Learned estimates of DFT results for known or invented materials:

Formula & Symmetry & System & Method & Migration barrier [eV] \\
\hline
W$_{5}$Re$_{2}$O$_{22}$ & Cmc2$_{1}$, #36 & migration of the W interstitial, ion charge: 2, path: the easiest & ML-r2SCAN+U on a learned potential's paths & 1.9 \\